Wherever a method is named below, the value is a machine-learned estimate of what it would give, not a calculation or measurement. Some random noise has been added.

Density functional theory with surrogate HSE06 puts the complex binding energy (sum of the two neutral formation energies minus that of the neutral pair) for one N atom in place of a host Si atom and a single Br atom replacing Ge on neighbouring sites in SiGe (F-43m) at 2.9 eV.
The association energy (energy released on pairing, with all species neutral) obtained with surrogate HSE06 for the first-neighbour pair formed by Hf occupying one Si site and the Ni_Si substitutional defect in SiGe, ordered as zinc blende (the real alloy is random) is 1.1 eV.
The surrogate HSE06 number for the stepwise interstitial binding energy of the GaV cluster in Ge (Fd-3m) with interstitial Au attached (remark: all defects neutral) is 4.4 eV.
This section concerns silicon containing substitutional Ge on the Si site and the W interstitial as nearest neighbours (remark: all defects neutral), whose binding energy in surrogate HSE06 is 0.1 eV.
The short answer is that the surrogate HSE06 pairing energy (isolated neutral defects minus neutral pair, positive if bound) for the Ag_Si substitutional defect paired with an extra Pd atom between lattice sites at nearest-neighbour distance in Si is 1.3 eV.
The surrogate HSE06 functional places the binding energy (energy released when two neutral defects form a neutral pair) for an interstitial Mn atom in the first coordination shell of the Cr_Ge substitutional defect in germanium at about 2.5 eV.
For the pair binding energy (energy of the isolated neutral defects minus that of the neutral pair) of the nearest-neighbour configuration of Re on the Si sublattice and an extra Ag atom between lattice sites in SiGe, surrogate HSE06 yields about 1.64 eV.
Within surrogate HSE06, the neutral-pair binding energy (positive when the pair is more stable than its separate neutral parts) for W on a host lattice site adjacent to interstitial Au in Si comes to 3.30 eV.
For the first-neighbour pair formed by the Br_Ge substitutional defect and substitutional Ta on the Ge site in SiGe (remark: all defects neutral), the defect-defect binding energy at the surrogate HSE06 level of theory is 1.1 eV.
Our surrogate HSE06 estimate of the binding energy (separated minus paired, all defects neutral) for O occupying one Ge site with Be on the Ge sublattice as its nearest neighbour in germanium is about 1.65 eV.
Surrogate HSE06 predicts the trapping energy (energy released when the neutral cluster binds one more neutral interstitial) for the defect in silicon made by adding an extra Au atom between lattice sites to a vacant site bordered by three Ga in substitutional positions to be 4.5 eV.
Estimated neutral-pair binding energy (positive when the pair is more stable than its separate neutral parts) for the nearest-neighbour pair of Ga on the Si sublattice and a single C interstitial in SiGe, ordered as zinc blende (the real alloy is random) (surrogate HSE06): about 0.64 eV.
